Estimates from a network trained on simulations for materials that may not exist

[ML-r2SCAN meta-GGA] Pb3Ca deposited on amorphous ZrO2 (remark: a learned potential made the glass; this method failed a lab check): Φ_m,eff = 3.6 eV